These calculated values have been blurred a little, so none is exact

compound	space group	system	theory	remark	result
monoclinic HfO2	-	zirconium atom occupying a hafnium lattice site paired with a lutetium atom occupying a hafnium lattice site	approximate HSE	-	(0/-1) charge transition level below the CBM 5.03 eV
wurtzite GaN	-	beryllium atom occupying a gallium lattice site paired with an arsenic atom occupying a nitrogen lattice site	approximate HSE	As_N–Be_Ga can rearrange into a lower defect	(0/-1) charge transition level above the VBM 1.67 eV
monoclinic ZrO2	P2_1/c	gallium atom occupying a zirconium lattice site	approximate HSE	-	(0/-1) charge transition level above the VBM 1.3 eV
4H-SiC	P63mc	Al on Si's site next to N on C's site	approximate HSE	-	pairing energy ((Al_Si-N_C)^{0} formed from Al_Si^{-1} + N_C^{+1}, positive = bound) 1.26 eV
α-quartz SiO2	-	carbon atom occupying an oxygen lattice site	approximate HSE	-	(0/-1) charge transition level above the VBM 4.94 eV
corundum (Al2O3)	-	silicon atom occupying an aluminum lattice site paired with a calcium atom occupying an aluminum lattice site	approximate HSE	-	pairing energy ((Ca_Al-Si_Al)^{0} formed from Ca_Al^{-1} + Si_Al^{+1}, positive = bound) 0.74 eV
ordered ferroelectric HfZrO4	Pc	interstitial arsenic (As_i) diffusion, q = -1	approximate r²SCAN	-	energy barrier for migration along [0 0 1] 0.56 eV
monoclinic Ga2O3	-	sulfur atom occupying an oxygen lattice site paired with a nitrogen atom occupying an oxygen lattice site	approximate HSE	-	(+1/-1) charge transition level below the CBM 1.26 eV
diamond cubic Si	Fd-3m	fluorine interstitial paired with boron on a lattice site	approximate HSE	-	pairing energy (p-type limit, E_F = E_v, positive = bound) 0.59 eV
zinc-blende GaP	F-43m	interstitial argon (Ar_i) diffusion, q = 0	approximate HSE	-	energy barrier for three-dimensional migration 0.28 eV